# Properties predicted by machine learning for possibly hypothetical materials (not simulated directly)

When the 1L PbI2/Pd (110) interface is calculated with ML-r2SCAN+rVV10, the unrelaxed work of separation is 1.54 J/m². We ran ML-DFT-r2SCAN on a film of crystalline TiWC2 on amorphous ZrO2 (remark: a learned potential made the glass) and found that its unrelaxed work of separation is 1.63 J/m². When Sc2NbMn5B2 (R3m) is calculated with ML-DFT-r2SCAN, the shear modulus is 88 GPa. When amorphous As4Sb6Te90 is calculated with ML-r2SCAN+D3 (remark: a learned potential made the glass), the predicted gap without tail states is 0.85 eV.